ML-r²SCAN gives ZnBeSi₂N₄ (I-4, tetragonal) an ion-clamped dielectric constant (r²SCAN) of 4.6.
ML-r²SCAN predicts that Yb3Ge5 on Si(111), with segregated Be has an interfacial energy of 0.5 J m⁻².
ML-r²SCAN+rVV10 predicts that Be₁₇B₁₇W₄ (R-3m, rhombohedral) has a bulk modulus of 226 GPa.
ML-r²SCAN+rVV10 gives a dilute P solute in carbon (C) (P6₃/mmc, hexagonal) a ΔH_sol (elemental solute reference) of 5.0 eV.
ML-r²SCAN gives Sr₂PtP (P2₁/m, monoclinic) an unscreened plasma frequency ωp from the r²SCAN functional of 2.3 eV.
ML-r²SCAN with HSE06's shift predicts that 81HfO₂·19GeO₂ glass (remark: a learned potential made the glass; this method failed a lab check) has a predicted optical band gap Eg from the Tauc plot of 5.3 eV.
ML-r²SCAN gives a neutral Se vacancy in Al3In5Ga2Se15 (P21) (Se-rich) a formation energy of 1.7 eV.
ML-r²SCAN predicts that Zr3N4 (R-3m) has an εs of 70.
ML-r²SCAN with HSE06 band edges gives V₂Ga₅ on a Si(111) substrate, with Ir segregated at the interface (remark: this method failed a lab check) an Ec − EF at the interface of 0.6 eV.
ML-r²SCAN+rVV10 predicts that B₀.₉₂Al₀.₀₈O₀.₇₃₄N₀.₅₁ glass (remark: a learned potential made the glass) has an E_form of -1.8 eV per atom.
ML-HSE06 with spin–orbit coupling predicts that the GaSb₀.₂₅As₀.₇₅/GaSb₀.₁₂₅As₀.₈₇₅ heterojunction, strained to GaAs (001) (remark: this method failed a lab check) has a conduction band discontinuity ΔEc (positive if higher in GaAs₀.₈₇₅Sb₀.₁₂₅) of -0.1 eV.
ML-r²SCAN gives Sr₂PtGa₇ (P4mm, tetragonal) a shear modulus of 32 GPa.
ML-r²SCAN predicts that La₂ZnPdAs₂O₂ (P-4m2, tetragonal) has a plasma frequency ωp of 3.1 eV.
ML-HSE06 with spin–orbit coupling predicts that HgO/Mg0.25Cd0.125Zn0.625O on ZnO(10−10) (remark: this method failed a lab check) has a valence band discontinuity ΔEv (positive if higher in HgO) of 0.5 eV.
ML-r²SCAN+rVV10 predicts that amorphous Si46Al33B11Mg10 oxynitride with 46% N (remark: a learned potential made the glass) has an elastic modulus of 157 GPa.
ML-r²SCAN+rVV10 predicts that tetragonal Bi₂OS₂(001) deposited on cubic V₃Si(100) (remark: this method failed a lab check) has an interfacial work of separation of 2.7 J m⁻².
ML-r²SCAN gives Sc₅Ti₁₀Zn₆C₉ (P31m, trigonal) a direction-averaged coefficient of linear thermal expansion (CLTE) at room temperature of 9 ppm/K.
ML-r²SCAN+rVV10 predicts that the (11-21) surface plane of CaMgW₂N₄ (P-3m1, trigonal) (from the bulk band edges) has an ionization potential of 3.2 eV.
ML-r²SCAN gives the (11-20) surface plane of RbNaBi₂S₂O₂ (R3m, rhombohedral) a surface energy γ of 0.4 J m⁻².
ML-r²SCAN+rVV10 predicts that rutile IrO₂(100) deposited on tetragonal CuGaSe₂(103) (remark: this method failed a lab check) has an interfacial work of separation of 1.6 J m⁻².
ML-HSE predicts that Sr on Ag's site in Ag2GeTe2S (Cmc21) (remark: further charges may be stable) has a (-/0) acceptor level above the valence band of 0.5 eV.
ML-r²SCAN+U and HSE06 gives Cd₃Cr₂MoO₉ (P6₃/mmc, hexagonal) an εs of 28.
ML-r²SCAN predicts that the (001) surface of TbZr2Cu3 (P4/mmm) has a work function φ of 3.1 eV.
ML-HSE predicts that vanadium on the In site in InSbS₃ (Pnma, orthorhombic) (remark: further charges may be stable) has a (0/+) donor level above the valence band of 0.4 eV.